These calculated values have been blurred a little, so none is exact

Q: What does approximate HSE06 give for Ca on Hf's site next to N on O's site in monoclinic HfO2?
A: The energy gain upon Ca_Hf(-2) + N_O(+2) → Ca_Hf–N_O(0) is 1.74 eV.

Q: What does approximate HSE06 give for F at a site normally held by C directly beside B at a site normally held by Si in 4H-SiC (P63mc)?
A: The binding energy (positive if they attract) (between neutral defects) is 4.81 eV.

Q: What does approximate HSE06 give for the C-on-Al substitution as a nearest neighbour of the N-on-O substitution in α-Al2O3 (remark: C_Al–N_O(-6) can rearrange into a lower defect; C_Al–N_O(-6) has rearranged away from the named sites; some electrons of C_Al–N_O(-6) may be the host's own; C_Al–N_O(-6) may not be converged; the host may rearrange around C_Al–N_O(-6); the host may rearrange around C_Al(-3))?
A: The pair binding energy for a Fermi level at the conduction band's bottom is -0.08 eV.